Machine-learning estimates, not calculations

Formula & Functional & Remark & Work of separation (WoS) [J/m²] \\
\hline
Mo3Ga(100)/LiB3O5(100) interface & ML-estimated r2SCAN+rVV10 & this method failed a lab check: work of separation & 1.18 \\
CrO2(100)/Mg(10-10) interface & ML-estimated r2SCAN+rVV10 & - & 2.9 \\
ThSe(100)/Cu2ZnGeTe4(100) interface & ML-estimated r2SCAN+rVV10 & this method failed a lab check: work of separation & 0.98 \\
ScNi2(110)/PtGe2(110) interface & ML-estimated r2SCAN+rVV10 & - & 3.25 \\
I4/mcm CoSn2(101) on Im-3m Ir3Ge7(110) & ML-estimated r2SCAN+rVV10 & - & 1.89 \\
Ru4Si3(001)/BaTe(100) interface & ML-estimated r2SCAN+rVV10 & this method failed a lab check: work of separation & 1.29 \\
Cmcm YGe(001) on Pnma TiSi(110) & ML-estimated r2SCAN+rVV10 & - & 2.02 \\
Fm-3m ZrN(100) on R-3m KErTe2(0001) & ML-estimated r2SCAN+rVV10 & this method failed a lab check: work of separation & 0.23 \\